crystal	space group	method	RMS Fermi velocity [×10⁵ m/s]
TlCo₂SbN	Cmcm	ML-DFT (r2SCAN)	2.8
Dy₅Au₂Bi intermetallic	I4/mcm	ML-DFT (r2SCAN)	2.5